Surrogate-model predictions

silicon (Si), Na_i-Na_i by surrogate hybrid DFT (HSE06) (remark: shallow levels aren't counted) → (2+/0) level's depth below the conduction band minimum 0.16 eV
cubic yttria [Ia-3], Mn_i-F_i by surrogate hybrid DFT (HSE06) (remark: shallow levels aren't counted) → (+/0) level's depth below the conduction band minimum 2.66 eV
aluminum nitride (AlN), Mn_Al-Mg_Al by ML-hybrid DFT (HSE06) (remark: shallow levels aren't counted) → (+/0) level's depth below the conduction band minimum 4.46 eV
corundum (aluminum oxide), O_i-Cu_i by ML-predicted hybrid DFT (HSE06) (remark: shallow levels aren't counted) → (2+/+) level's depth below the conduction band minimum 5.55 eV